| Crystal | Symmetry | Theory | Remark | Result |
|---|---|---|---|---|
| Ta₂O₅/Lu₂O₃-doped ZrO₂ glass (8.4 mol% Ta₂O₅ and 3.4 mol% Lu₂O₃) | - | ML-DFT (r2SCAN) | a learned potential made the glass | static dielectric constant 22.9 |
| Se₃₅As₃₀Ge₂₆S₉ glass | - | ML-hybrid DFT (HSE06) | a learned potential made the glass | predicted gap without tail states 1.94 eV |
| S₆₆Si₁₈Ge₁₆ glass | - | ML-r2SCAN+D3 | a learned potential made the glass | formation energy -0.46 eV/atom |
| ScU3O10 | P-1 | ML-r2SCAN+U and PBEsol+U | - | electronic permittivity 5.43 |